compound; symmetry; theory; remark; result
orthorhombic samarium orthotantalate; Cmc2_1; ML-r2SCAN+rVV10; -; B0 159 GPa
N-terminated diamond(110) contacted by TaSi2; -; ML-r2SCAN with HSE06 band edges; this method failed a lab check; Schottky barrier Φn 2.50 eV